Machine-learning estimates, not calculations

Crystal & Functional & Work of separation [J/m2] \\
\hline
Pmmn Cu3Al(100) on Pm-3m VRh3(111) & ML-predicted r²SCAN+rVV10 & 4.53 \\